Machine-learning estimates, not calculations

SiC (F-43m), W migration by the interstitial mechanism, 3C, charge +3
functional: surrogate r²SCAN
migration barrier: 2.29 eV

h-BN (P63/mmc), N on B's site next to interstitial F
functional: ML-predicted HSE06
remark: shallow levels aren't counted
(0/−) level relative to the valence band maximum: 3.88 eV

monoclinic HfO<sub>2</sub> (P2<sub>1</sub>/c, #14), complex formed by H in an interstitial position and I at the O position
functional: ML-predicted HSE06
association energy for neutral pair from neutral constituents (energy cost of separating the pair): 3.23 eV

diamond (C), complex formed by Cl in an interstitial position and a Cl substitutional
functional: ML-HSE06
association energy for Cl<sub>C</sub> (q = +2) + Cl<sub>i</sub> (q = +1) ⇌ (Cl<sub>C</sub>–Cl<sub>i</sub>) (q = +3) (energy cost of separating the pair): -0.57 eV

β-Ga<sub>2</sub>O<sub>3</sub> (C2/m, #12), complex formed by F in an interstitial position and Y at the Ga position
functional: surrogate HSE06
association energy for Y<sub>Ga</sub> (q = 0) + F<sub>i</sub> (q = 0) ⇌ (Y<sub>Ga</sub>–F<sub>i</sub>) (q = 0) (energy cost of separating the pair): 0.62 eV

wurtzite GaN (P63mc), S on N's site next to interstitial F
functional: ML-estimated HSE06
association energy for S<sub>N</sub> (q = +1) + F<sub>i</sub> (q = +1) ⇌ (S<sub>N</sub>–F<sub>i</sub>) (q = +2) (energy cost of separating the pair): -0.28 eV

zinc-blende AlAs (F-43m), W on Al's site next to interstitial Cl
functional: ML-HSE06
association energy for W<sub>Al</sub> (q = +1) + Cl<sub>i</sub> (q = 0) ⇌ (W<sub>Al</sub>–Cl<sub>i</sub>) (q = +1) (energy cost of separating the pair): 1.1 eV

monoclinic ZrO<sub>2</sub> (P2<sub>1</sub>/c, #14), complex formed by Ni at the Zr position and Mg at the Zr position
functional: ML-HSE06
remark: shallow levels aren't counted
(0/−) level's depth below the conduction band minimum: 3.72 eV

tetragonal SrTiO<sub>3</sub> (I4/mcm, #140), complex formed by Ga at the Ti position and Cd at the Ti position
functional: ML-predicted HSE06
association energy for Cd<sub>Ti</sub> (q = 0) + Ga<sub>Ti</sub> (q = +1) ⇌ (Cd<sub>Ti</sub>–Ga<sub>Ti</sub>) (q = +1) (energy cost of separating the pair): 0.51 eV

CuAu-I ordered InGaAs2 (P-4m2), Al on In's site next to Ti on In's site, an ordered alloy
functional: ML-predicted HSE06
association energy for Al<sub>In</sub> (q = 0) + Ti<sub>In</sub> (q = +1) ⇌ (Al<sub>In</sub>–Ti<sub>In</sub>) (q = +1) (energy cost of separating the pair): -0.08 eV

bixbyite In2O3 (Ia-3), Hf on In's site next to La on In's site
functional: ML-predicted HSE06
association energy for Hf<sub>In</sub> (q = +1) + La<sub>In</sub> (q = 0) ⇌ (Hf<sub>In</sub>–La<sub>In</sub>) (q = +1) (energy cost of separating the pair): 0.12 eV

hexagonal La2O3 (P-3m1), Ge on La's site next to P on O's site
functional: ML-estimated HSE06
remark: shallow levels aren't counted
(2−/4−) level's depth below the conduction band minimum: 0.62 eV

SnO (P4/nmm, #129), interstitial Mn (Mn<sub>i</sub>) diffusion, tetragonal, charge state +3
functional: ML-estimated r²SCAN
migration barrier: 0.77 eV

GaSb (F-43m, #216), interstitial Zr (Zr<sub>i</sub>) diffusion, zinc-blende, charge state +4
functional: estimated HSE06
migration barrier: 1.77 eV

θ-Al<sub>2</sub>O<sub>3</sub>, complex formed by N in an interstitial position and Cr in an interstitial position
functional: surrogate HSE06
remark: shallow levels aren't counted
(0/−) level relative to the valence band maximum: 5.54 eV

beta-Si<sub>3</sub>N<sub>4</sub>, complex formed by P at the Si position and Na at the Si position
functional: ML-predicted HSE06
remark: shallow levels aren't counted
(−/2−) level's depth below the conduction band minimum: 3.72 eV